Estimates, from a fitted model

Columns: ML-estimated direct energy gap [eV]; ML-estimated static dielectric constant ε_s
Dy1.99Yb0.01O3 | 5.6 12.2
As2Se3O11 | 5.0 8.1
Al₂Mg₂Se₅ | 2.7 9.8
RuP3 | 1.4 18.7
ZnMgSi₂Sb₄ | 1.4 13.3
AgI₀.₂Br₀.₈ | 3.0 10.5
DyBaKSe₃ | 3.1 11.4
Zr₆SmN₉ | 1.7 44.5
Mo₀.₉₆La₀.₀₄S₂ | 1.7 13.0
ClInTe | 2.7 11.2
Ba₀.₉₇Sr₀.₀₃Si₂ | 1.3 17.7
RhSn₃P₃ | 1.0 27.4
SiNCl | 6.9 5.7
Zn₃Zr₆N₁₀ | 2.0 32.8
Ni0.74Cr0.26WO4 | 2.8 14.2
As₀.₀₁F₅P₀.₉₉ | 9.9 3.13